Values estimated by a neural network for known or invented materials:

compound	symmetry	functional	electron effective mass [m_e]
tetragonal ordered Cd0.25Zn0.75Te	P4bm	ML-r2SCAN+rVV10	0.128
orthorhombic GaZrF7	Pnma	ML-r2SCAN	5.3
Zr3Co4Bi4	I-42m	ML-r2SCAN	1.53
KAgF6	R-3m	ML-r2SCAN	3.5
KLu(SO4)2	R-3	ML-r2SCAN	0.59
orthorhombic LiBa2PaS5	Cmc21	ML-r2SCAN+rVV10	10.4
tetragonal Ce16Cu2Zr3O40	P-4	ML-r2SCAN	31
tetragonal Ba2Sr2O(O2)3	P4/mmm	ML-r2SCAN+rVV10	0.72
monoclinic Ba2RuO2Se2	C2/m	ML-r2SCAN	1.27
monoclinic BiAuSnTe3	P21/m	ML-r2SCAN+rVV10	0.248
triclinic C4H6AgN3O3S	P-1	ML-r2SCAN+rVV10	4.9
rhombohedral MgIn2SnO6	R3	ML-r2SCAN	0.256
monoclinic Ba2ScNbO6	C2/m	ML-r2SCAN+U	0.71
orthorhombic TiSn9I6O8	Pnma	ML-r2SCAN+rVV10	1.24
Ba8EuB6N12	Pm-3m	ML-HSE06 with spin-orbit coupling where it matters, over all directions	0.55
trigonal Cs2Sn(PO4)2	P-3	ML-r2SCAN	0.65
triclinic C10H18MgP12O6	P-1	ML-r2SCAN+rVV10	4.2
orthorhombic RbSb(SO4)Te2	Pna21	ML-r2SCAN	1.03
tetragonal Zn3WO6	P-421m	ML-r2SCAN	0.89
AcPaMo2O8	I-4	ML-r2SCAN+U	6.8
tetragonal Ra16Mg7NiF48	I41/a	ML-r2SCAN	39
orthorhombic Cs2Au2TiSe4	C222	ML-r2SCAN+rVV10	0.81
tetragonal AmBr2F	I-4	ML-r2SCAN+rVV10	15.8
Mg4Be4Te6SeO	P-3m1	ML-r2SCAN+rVV10	0.38
monoclinic CeVO4F	C2/m	ML-r2SCAN	39
RbHSe3	R-3c	ML-r2SCAN+rVV10	0.56
orthorhombic ordered Sr0.75Ca0.25Se	Cmmm	ML-r2SCAN+rVV10	0.39
orthorhombic In2Ag2OsBr6F4	Imm2	ML-r2SCAN+rVV10	0.46
monoclinic SrNd2Mo4O16	C2/c	ML-r2SCAN	6.0
orthorhombic Ca2Y2BeF12	Fmm2	ML-r2SCAN	0.68
MgIr2F8	C2/m	ML-r2SCAN+U	3.1
C7H15BF3Ag3O3Se	P-1	ML-r2SCAN+rVV10	1.64